Estimated by a model fitted to DFT

orthorhombic BaBr2 (100) on a cubic Ca3BiN (100) substrate / ML-estimated r²SCAN+rVV10 / W_sep 0.9 J/m^2
Pm-3n Nb3Pt(100) on R-3m SrSn2As2(0001) / ML-estimated r²SCAN+rVV10 / W_sep 2.2 J/m^2
cubic Yb (100) on a hexagonal Cd (0001) substrate / ML-estimated r²SCAN+rVV10 / W_sep 1.5 J/m^2
orthorhombic ScGe2 (021) on a cubic TmMg (100) substrate / ML-estimated r²SCAN+rVV10 / W_sep 2.9 J/m^2
orthorhombic VB (010) on a hexagonal VB2 (10-12) substrate / ML-estimated r²SCAN+rVV10 / W_sep 6.2 J/m^2
rhombohedral RbHoS2 (0001) on an orthorhombic Bi2O2S (021) substrate / ML-estimated r²SCAN+rVV10 / W_sep 0.5 J/m^2
P6422 TaSi2(0001) on I-42d MgGeP2(110) / ML-estimated r²SCAN+rVV10 (remark: this method failed a lab check: work of separation) / W_sep 1.9 J/m^2
Pm-3n Cr3Si(110) on I4/mcm CuAl2(211) / ML-estimated r²SCAN+rVV10 / W_sep 4.4 J/m^2
hexagonal Re (10-11) on a rock-salt KH (100) substrate / ML-estimated r²SCAN+rVV10 (remark: this method failed a lab check: work of separation) / W_sep 1 J/m^2
F-43m BeSe(110) on Ia-3 Sc2O3(110) / ML-estimated r²SCAN+rVV10 / W_sep 1.8 J/m^2
hexagonal Mo2GaC (0001) on a hexagonal Ru (10-10) substrate / ML-estimated r²SCAN+rVV10 / W_sep 5.9 J/m^2
orthorhombic Ag2GeO3 (001) on a tetragonal CaO2 (001) substrate / ML-estimated r²SCAN+rVV10 / W_sep 0.8 J/m^2
Be (0001)/LiYF4 (112) / ML-estimated r²SCAN+rVV10 (remark: this method failed a lab check: a work of adhesion's change between two substrates) / W_sep 0.6 J/m^2
monoclinic TaSb2 (001) on an orthorhombic FeAl6 (100) substrate / ML-estimated r²SCAN+rVV10 / W_sep 2.6 J/m^2
Fm-3m Co2FeAl(111) on Im-3m Nb(111) / ML-estimated r²SCAN+rVV10 / W_sep 4.9 J/m^2
cubic Fe (100) on a PbFCl-type NdSF (001) substrate / ML-estimated r²SCAN+rVV10 (remark: this method failed a lab check: work of separation) / W_sep 1.9 J/m^2